# Machine-learning estimates (not first-principles results)

With ML-r2SCAN+rVV10, we obtain for RbGdS2(0001) surface [R-3m, No. 166] (from the bulk band edges) an ionization potential of 1.94 eV.